ScMgZn4(11-22) [P6/mmm, hexagonal] / an ML model of the study of adsorption in HSE06 (starting from r²SCAN's structures) / ΔE_ads(OH) at the HSE06 level -1.53 eV